Surrogate-model predictions

ML-estimated HSE06 predicts that the vacancy–arsenic complex (V_O–As_Hf) in monoclinic hafnium dioxide has a binding energy (positive if they attract) (Fermi level at the host's own trapped hole's level) of 0.3 eV. surrogate HSE06 gives the selenium–magnesium complex (Se_C–Mg_Si) in 4H-silicon carbide [P63mc, hexagonal] a binding energy (positive if they attract) (Mg_Si(0) + Se_C(+2) → Mg_Si–Se_C(+2)) of 1.23 eV. ML-predicted HSE06 gives the iron–iron complex (Fe_Zr–Fe_Zr) in monoclinic zirconium oxide [P21/c, monoclinic] a binding energy (positive if they attract) (between neutral defects) of 0.36 eV. ML-HSE06 gives an interstitial vanadium atom paired with a gallium vacancy in wurtzite gallium(III) nitride a binding energy (positive if they attract) (Fermi level at the valence band's top) of 2.44 eV.